Estimates, from a fitted model

For each compound: ML-estimated thermal conductivity [W/(m K)]; ML-estimated bulk modulus B [GPa]
As₂BaNb₂: 7.5 75
As₂Ca₂O₆Te: 1.75 57
BeGeP2: 56 90
Ag₃Se₄V: 0.75 24
Na8ZrS6: 1.91 32
cubic In₅RbSe₈ (Fd3̄m, No. 227): 1.01 35
CrFeSb: 5.00 100
LiPS₂: 2.86 25